AgMgGaF6 in P-31c | ML-r2SCAN meta-GGA | electronic contribution to the dielectric constant 2.20
KSr2Mg2As3 in No. 166 | ML-r2SCAN meta-GGA | electronic contribution to the dielectric constant 6.87
Li3GaP2 in No. 64 | ML-r2SCAN meta-GGA | ε∞ (r2SCAN) 7.51
Na12MnNiO8 in No. 72 | ML-r²SCAN+rVV10 and HSE06 | electronic contribution to the dielectric constant 2.89